Surrogate-model predictions

Im-3m Mo(110) on R-3 CaPtF6(01-12) by ML-estimated r2SCAN+rVV10 (remark: this method failed a lab check: work of separation) -> work of separation 2.9 J/m²
BaMg₂Bi₂(0001) (P3̄m1)/Li₃P(0001) (P6₃/mmc) junction by ML-estimated r2SCAN+rVV10 -> work of separation 0.9 J/m²
Tl(0001)/Mg-ended KMgF₃(001) stack by ML-estimated r2SCAN+rVV10 (remark: this method failed a lab check: a work of adhesion's change between two substrates) -> work of separation 0.3 J/m²
P-4m2 CdZnTe2(100) [zincblende (110)] on Fm-3m CaF2(110) by ML-estimated r2SCAN+rVV10 -> work of separation 0.3 J/m²
P63/mmc AgCoO2(10-10) on I-42d CuGaSe2(101) by ML-estimated r2SCAN+rVV10 -> work of separation 0.8 J/m²
InN(0001)B (P6₃mc)/ZrO₂(101) (P4₂/nmc) junction by ML-estimated r2SCAN+rVV10 -> work of separation 2.6 J/m²
Pt₂B(0001) (P6₃/mmc)/Bi₂O₂Te(103) (I4/mmm) junction by ML-estimated r2SCAN+rVV10 (remark: this method failed a lab check: work of separation) -> work of separation 1.8 J/m²
TiB₂(0001) (P6/mmm)/Ge(111) (Fd3̄m) junction by ML-estimated r2SCAN+rVV10 (remark: this method failed a lab check: work of separation) -> work of separation 3.5 J/m²
Fm-3m PrH2(111) on P42/nmc Nb4O5(201) by ML-estimated r2SCAN+rVV10 -> work of separation 1.9 J/m²
PdSb₂(111) (Pa3̄)/Mo₂GaC(0001) (P6₃/mmc) junction by ML-estimated r2SCAN+rVV10 -> work of separation 3.2 J/m²
CdSe(112̄0) (P6₃mc)/Cs₂ZrCl₆(100) (Fm3̄m) junction by ML-estimated r2SCAN+rVV10 -> work of separation 0.2 J/m²
Pt₂Ge₃(201) (Pnma)/NbB₂(112̄0) (P6/mmm) junction by ML-estimated r2SCAN+rVV10 -> work of separation 2.8 J/m²
Ca(001)/ε-TaN-structured TaN(101̄1) stack by ML-estimated r2SCAN+rVV10 (remark: this method has passed no lab check, and failed one on pairs that react) -> work of separation 2.2 J/m²
P63/mmc Ta2GaC(0001) on P-3m1 MgBr2(0001) by ML-estimated r2SCAN+rVV10 (remark: this method failed a lab check: work of separation) -> work of separation 0.2 J/m²
TmTl(110) (Pm3̄m)/Si₂N₂O(110) (Cmc2₁) junction by ML-estimated r2SCAN+rVV10 (remark: this method failed a lab check: work of separation) -> work of separation 2.2 J/m²
P63/mmc Os(0001) on Cmcm FeAl6(111) by ML-estimated r2SCAN+rVV10 -> work of separation 4.4 J/m²